These notes report only estimates from a machine-learned model of what the named methods would give, not calculations or measurements. Some random noise has been added.

The ML-estimated HSE06 prediction for the E_bind (isolated defects minus complex) for neutral defects of Te on S's site next to interstitial Li in zinc-blende ZnS (F-43m) is 0.2 eV.
Turning to F on O's site next to interstitial Ag in MgO (Fm-3m), the ML-estimated HSE06 association energy for neutral pair from neutral constituents (energy released on pairing) amounts to 1.02 eV.
This section concerns the As$_\text{C}$–Bi$_\text{C}$ pair in zinc-blende silicon carbide, whose binding energy (positive if they attract) (between neutral defects) in ML-estimated HSE06 is about -0.04 eV.
The value we adopt for the ML-estimated HSE06 binding energy (positive if they attract) (between neutral defects) of the oxygen vacancy paired with a zinc dopant on a silicon site in zircon (ZrSiO₄) is about 6.33 eV.
For the binding energy Eb (positive if bound) for neutral defects for H on S's site next to Nb on W's site in 2H-WS2 (P63/mmc), the ML-estimated HSE06 value is 0.96 eV.
According to ML-estimated HSE06, the complex binding energy for neutral defects (energy released on pairing) for Li at a substitutional site adjacent to Ge at a substitutional site in diamond (carbon) equals 3.8 eV.
What does ML-estimated HSE06 give for the binding energy (positive if they attract) (between neutral defects) of the complex formed by Ca on the Ti site and Si on the O site in anatase titanium dioxide (I4_1/amd, #141)? about 2.6 eV.
For a system consisting of C on N's site next to interstitial Cr in beta-Si3N4 (P63/m), the ML-estimated HSE06 pairing energy for neutral defects (positive if bound) is 3.9 eV.
In this work, the binding energy (positive if they attract) (between neutral defects) for interstitial Cu next to interstitial S in Si2N2O (Cmc21) at the ML-estimated HSE06 level is 3.6 eV.
Result for the Na-Co pair (Naᵢ–Coᵢ) in bixbyite diindium trioxide, ML-estimated HSE06 level, Eb for neutral pair from neutral constituents (> 0 is attractive): 0.31 eV.
This section concerns a pair made of interstitial vanadium and a Zn monovacancy in cubic zinc telluride, whose binding energy (neutral defects, energy released on pairing) in ML-estimated HSE06 is about 3.9 eV.
For the neutral complex binding energy for manganese occupying one Te site and substitutional arsenic on the Mo site in adjacent positions in the 1L-MoTe₂ lattice, the ML-estimated HSE06 value is about 1.5 eV.
The ML-estimated HSE06 value of the binding energy (positive if they attract) (between neutral defects) for a Sb–H defect pair (Sb_O–H_i) in IGZO (P2/m, atomically ordered alloy) is 0.7 eV.
For a Ni–Hf defect pair (Ni_i–Hf_i) in 2H-WSe2, ML-estimated HSE06 gives the complex binding energy for neutral pair from neutral constituents (> 0 is attractive) as 0.57 eV.
